crystal  method  Ev(SrN2O6) - Ev(Ge2Sb2Te5) [eV]
Pa-3 SrN2O6(111) on P-3m1 Ge2Sb2Te5(0001)  ML-r2SCAN+rVV10 with HSE06 band edges  -5.05